Machine-learning estimates, not calculations

rutile SnO2 (P42/mnm), Cu on Sn's site next to Si on Sn's site by estimated HSE → binding energy (positive if they attract) (Fermi level at mid-gap) 0.7 eV
4H-SiC, O–vacancy pair moving on the Si sublattice, q=-1 by surrogate r²SCAN → migration barrier 6.35 eV
hexagonal BN, (Cu_i–F_N) defect complex by ML-HSE → binding energy (positive if they attract) (between neutral defects) 2.62 eV
rutile TiO₂, pair made of a K dopant on a Ti site and a Hf dopant on a Ti site by ML-HSE → binding energy (positive if they attract) (Hf_Ti(0) + K_Ti(-3) → Hf_Ti–K_Ti(-3)) -0.07 eV
zinc-blende InP (F-43m, cubic), (C_P–B_In) defect complex by surrogate HSE (remark: shallow levels aren't counted) → transition level above valence band (+2/-1) 0.04 eV
InGaZnO4 (P2/m, monoclinic), (Na_Zn–Al_Ga) defect complex, chemically ordered alloy by estimated HSE → binding energy (positive if they attract) (Fermi level at the conduction band's bottom) 0.02 eV
polar orthorhombic HfO2 (Pca21, orthorhombic), (Ti_Hf–Ca_Hf) defect complex by estimated HSE → binding energy (positive if they attract) (Fermi level at mid-gap) 0.28 eV
bixbyite In2O3, (P_In–F_O) defect complex by ML-predicted HSE → binding energy (positive if they attract) (F_O(+1) + P_In(0) → F_O–P_In(+1)) 0.63 eV
β-Si3N4, (Mn_i–Zn_Si) defect complex by ML-estimated HSE (remark: shallow levels aren't counted) → transition level below conduction band (-1/-2) 1.19 eV
zinc-blende AlAs (F-43m, cubic), (Co_i–Fe_Al) defect complex by ML-HSE → binding energy (positive if they attract) (Fermi level at the conduction band's bottom) 0.6 eV
rhombohedral LaAlO3, interstitial Br diffusion, q=-1 by ML-estimated HSE → migration barrier 1.14 eV
cubic ZnSe, (Se_i–O_Se) defect complex by ML-predicted HSE → binding energy (positive if they attract) (O_Se(0) + Se_i(0) → O_Se–Se_i(0)) 0.58 eV
2H-WS2 (P63/mmc, hexagonal), (Y_W–Cl_S) defect complex by surrogate HSE (remark: shallow levels aren't counted) → transition level above valence band (0/-1) 0.28 eV
C (Fd-3m), W on C's site next to interstitial Mn by ML-predicted HSE → binding energy (positive if they attract) (between neutral defects) 3.13 eV
zinc-blende ZnS, (Si_Zn–Al_Zn) defect complex by surrogate HSE → binding energy (positive if they attract) (Al_Zn(+1) + Si_Zn(0) → Al_Zn–Si_Zn(+1)) 0.23 eV
zircon (ZrSiO4), (Sn_Zr–N_O) defect complex by ML-HSE (remark: shallow levels aren't counted) → transition level above valence band (+4/+3) 1.07 eV
Si-I, (Sc_Si–N_Si) defect complex by ML-predicted HSE → binding energy (positive if they attract) (between neutral defects) 2.26 eV
alpha-quartz SiO2 (P3221, trigonal), (Zn_Si–Br_O) defect complex by ML-estimated HSE → binding energy (positive if they attract) (Fermi level at the valence band's top) 2.07 eV
monoclinic ZrO2 (P21/c, monoclinic), (Ge_Zr–Ba_Zr) defect complex by surrogate HSE (remark: shallow levels aren't counted) → transition level above valence band (0/-2) 1.85 eV
ceria (CeO2), (Ti_Ce–Ti_Ce) defect complex by surrogate HSE → binding energy (positive if they attract) (Ti_Ce(-1) + Ti_Ce(0) → Ti_Ce–Ti_Ce(-1)) 0.39 eV
zinc-blende GaAs (F-43m), interstitial Cl next to interstitial Co by ML-estimated HSE → binding energy (positive if they attract) (between neutral defects) 1.32 eV
w-AlN, (Li_i–Ge_Al) defect complex by ML-predicted HSE → binding energy (positive if they attract) (Fermi level at the valence band's top) -0.55 eV
fluorite-type CaF2, interstitial Ga diffusion, q=-1 by ML-r²SCAN → migration barrier 0.76 eV
hexagonal GaN, (Na_Ga–Fe_Ga) defect complex by ML-estimated HSE → binding energy (positive if they attract) (Fe_Ga(0) + Na_Ga(0) → Fe_Ga–Na_Ga(0)) 0.4 eV